Formula	Symmetry	System	Theory	Remark	Result
Y3AgSnS7	P63	-	ML-r²SCAN	-	shear modulus G 28.2 GPa
P63/mmc V2AlC(0001)/Pnma P2O5(100) interface	-	-	ML-r2SCAN+rVV10	this method failed a lab check	work of separation per unit area 1.01 J m⁻²
ZrGe(GaO3)2	C2/c	-	ML-r²SCAN	-	hole effective mass 2.66 mₑ
P2Au2SeS5	Pmmm	(011) surface plane	ML-r2SCAN+rVV10	-	VBM depth below vacuum 5.78 eV
Mn3Re2C4	P63/mmc	-	ML-r²SCAN	-	bulk elastic modulus 276 GPa
amorphous Hf90Lu10 oxynitride with 10% N	-	-	ML-r2SCAN+rVV10	a learned potential made the glass	modulus of elasticity 152 GPa
Er2GeO4Se	Pbcm	-	ML-r²SCAN	-	static relative permittivity 18.5
zinc indium germanium oxide glass (Zn0.55In0.25Ge0.2O1.325)	-	-	ML-r2SCAN+rVV10	a learned potential made the glass	material density 5.70 g/cm³
Ba3Al4O9	P-1	nitrogen incorporated on the oxygen sublattice	ML-DD-RSH-CAM	further charges may be stable	donor level (+/0) above E_v 2.39 eV
KLuZrO4	P-421m	vacancy-mediated lutetium self-diffusion, ion charge: 2, path: the easiest	ML-r2SCAN on a learned potential's paths	-	migration energy 2.38 eV
indium aluminum gallium zinc oxide glass (In0.55Al0.32Ga0.07Zn0.06O1.47)	-	-	ML-r²SCAN	a learned potential made the glass	low-frequency dielectric constant 13.2
Rb2ZnTiS4	Fddd	-	ML-r2SCAN+rVV10	-	predicted band-gap energy 2.56 eV